titanium aluminum germanide (Ti6AlGe) in No. 123 by ML-DFT-r2SCAN -> interband ε2 (3 eV) 16
YCoRu in Imma by ML-DFT-r2SCAN -> interband ε2 (3 eV) 17
Ag5Au2 in C2/c by ML-DFT-r2SCAN -> interband ε2 (3 eV) 2.8
LaY13Zr4In2Co3 in No. 1 by ML-DFT-r2SCAN -> interband ε2 (3 eV) 13
SrW2Si4 in I4/mmm by ML-DFT-r2SCAN -> interband ε2 (3 eV) 14
Au2SnAl in P63/mmc by ML-DFT-r2SCAN -> interband ε2 (3 eV) 11
NdCuP in P63/mmc by ML-DFT-r2SCAN -> interband ε2 (3 eV) 10
TbTi4Ge2C2 in R3 by ML-DFT-r2SCAN -> interband ε2 (3 eV) 14
intermetallic Ga2Pt9In in No. 123 by ML-DFT-r2SCAN -> interband ε2 (3 eV) 17
indium boride (In3B) in No. 123 by ML-DFT-r2SCAN -> interband ε2 (3 eV) 6.2
intermetallic Sr2Rh3IrNb4 in No. 115 by ML-DFT-r2SCAN -> interband ε2 (3 eV) 17
intermetallic Zn3Pd in No. 140 by ML-DFT-r2SCAN -> interband ε2 (3 eV) 12
La2Sc14AlSi7As8Rh8 in Pmm2 by ML-DFT-r2SCAN -> interband ε2 (3 eV) 15
intermetallic YCu2Pd4Al in No. 166 by ML-DFT-r2SCAN -> interband ε2 (3 eV) 10
yttrium magnesium rhodium hydride (YMgRh2H2) in No. 164 by ML-DFT-r2SCAN -> interband ε2 (3 eV) 9
intermetallic Ca5Y16Al6Zn9 in No. 194 by ML-DFT-r2SCAN -> interband ε2 (3 eV) 9
intermetallic PdAuPtAl in No. 216 by ML-DFT-r2SCAN -> interband ε2 (3 eV) 8
intermetallic ScMgIr2Al2 in No. 164 by ML-DFT-r2SCAN -> interband ε2 (3 eV) 12
Ti3TaGe2Ga2 in No. 156 by ML-DFT-r2SCAN -> interband ε2 (3 eV) 15
LaYPdIr in Amm2 by ML-DFT-r2SCAN -> interband ε2 (3 eV) 15
intermetallic Ni7SnPd7Pt17 in No. 146 by ML-DFT-r2SCAN -> interband ε2 (3 eV) 12
titanium osmium silicide (Ti2Os3Si) in No. 139 by ML-DFT-r2SCAN -> interband ε2 (3 eV) 33
tantalum copper gallium carbide (Ta4CuGaC2) in No. 187 by ML-DFT-r2SCAN -> interband ε2 (3 eV) 15
ZrPd5Sn in P4/mmm by ML-DFT-r2SCAN -> interband ε2 (3 eV) 17
Sr4Cu2Pd2Pt9Rh2 in No. 150 by ML-DFT-r2SCAN -> interband ε2 (3 eV) 11
nickel magnesium antimonide (Ni6MgSb) in No. 123 by ML-DFT-r2SCAN -> interband ε2 (3 eV) 9
intermetallic Sc4Ru5Sn in No. 123 by ML-DFT-r2SCAN -> interband ε2 (3 eV) 14
GeRuIr in No. 36 by ML-DFT-r2SCAN -> interband ε2 (3 eV) 19
zirconium titanium nickel boride (Zr15TiNi12B17) in No. 99 by ML-DFT-r2SCAN -> interband ε2 (3 eV) 15
BaRu2Ge2B in No. 123 by ML-DFT-r2SCAN -> interband ε2 (3 eV) 12
strontium lanthanum gallium nitride (Sr2La4Ga3N2) in No. 139 by ML-r2SCAN+rVV10 -> interband ε2 (3 eV) 9
scandium gallium arsenide (Sc5GaAs6) in No. 12 by ML-DFT-r2SCAN -> interband ε2 (3 eV) 15